Approximate values from a learned model for real and hypothetical materials (not calculations).

Within ML-r²SCAN+rVV10, monolayer HfS2 on Td-WTe2 is found to have a unrelaxed work of separation of 0.25 J/m².